These calculated values have been blurred a little, so none is exact.

Based on approximate r2SCAN+rVV10 with HSE06 band edges, the VBM of PtSSe relative to MoTeS for MoTeS/PtSSe bilayer (remark: this method failed a lab check: barrier for holes) is estimated at -0.44 eV.
Modelling In$_{0.5}$Al$_{0.5}$As on (001) In$_{0.5}$Ga$_{0.5}$As with N substitution for As at the interface (impurity sheet density 1.44×10¹⁴ cm⁻²) with approximate hybrid DFT (HSE06), one finds that the E(As site, 2nd In$_{0.5}$Al$_{0.5}$As atomic layer) − E(main interface site) is -0.03 eV.
Evaluating the segregation energy from bulk Si$_{0.5}$Ge$_{0.5}$ for the Cu interstitial at the interface between Si$_{0.5}$Ge$_{0.5}$ and the Ge(001) substrate (impurity sheet density 1.55×10¹⁴ cm⁻²) (remark: another sort of site lies lower; the alloy is an ordered stand-in) with approximate hybrid DFT (HSE06) gives about 0.0 eV.
In the case of the $\mathrm{V_{O}}$–$\mathrm{La_{Al}}$ pair in corundum (Al$_{2}$O$_{3}$), the ε(0/−1) − E$_{v}$ from approximate PBE0 is about 7.43 eV.
We consider the Nb$_{2}$CS$_{2}$/1L-SnSe$_{2}$ contact, for which the approximate r2SCAN+rVV10 unrelaxed separation energy per unit area is about 0.38 J/m2.
Based on approximate r2SCAN (Ansatz, on VASP's structure), the segregation energy E$_{seg}$ from the bulk for As_Si at the a-Ti$_{0.50}$(Si,Ge)0.50/Si$_{0.5}$Ge$_{0.5}$ interface (wide sample 10, layer 3, site 2, nearest neighbors: 2 Ge, 2 Si) is estimated at -0.51 eV.
Based on approximate hybrid DFT (HSE06), the metastable E$_{c}$ − ε(+2/+1) for B on Be's site next to a vacancy of O in wurtzite BeO (P63mc) (remark: B_Be–v_O can rearrange into a lower defect) is estimated at 6.51 eV.
For an atom of tin inserted among 2 Ti and 6 Si neighbours in a void of the amorphous Ti$_{0.50}$Si$_{0.50}$ contact film on Si (sample no. 8, site no. 1), approximate r2SCAN (VASP, relaxed, spin orbit: False) gives the segregation energy E$_{seg}$ from the bulk as -0.3 eV.
For reference, the approximate hybrid DFT (HSE06) pairing energy (neutral defects, energy cost of separating the pair) for La on Hf's site next to Zr on Hf's site in monoclinic HfO2 (P21/c) is 0.1 eV.
In the case of the $\mathrm{V_{Ga}}$–$\mathrm{Al_{Ga}}$ pair in InGaZnO$_{4}$ (indium gallium zinc oxide) (P2/m, ordered alloy structure) (remark: the host may rearrange around Al_Ga–v_Ga(0); Al_Ga–v_Ga can rearrange into a lower defect), the metastable ε(0/−1) − E$_{v}$ from approximate hybrid DFT (HSE06) is 1.99 eV.
The approximate r2SCAN+rVV10 with HSE06 band edges data give the VBM of Mo$_{0.75}$W$_{0.25}$Se$_{2}$ relative to PtSTe for PtSTe on Mo0.75W0.25Se2 (remark: this method failed a lab check: barrier for holes) as about -0.26 eV.
When C on Si's site next to Hf on Si's site in β-Si3N4 (P63/m) is treated with approximate hybrid DFT (HSE06), the pairing energy (neutral defects, energy cost of separating the pair) is 0.86 eV.
Modelling diffusion of the $\mathrm{Fe_{Al}}$-$\mathrm{V_{Al}}$ complex in θ-Al$_{2}$O$_{3}$ (q=-3, unpaired electrons: 5) with approximate DFT (r2SCAN), one finds that the migration barrier ΔE$_{m}$ in all three dimensions (upper limit) is about 2.90 eV.
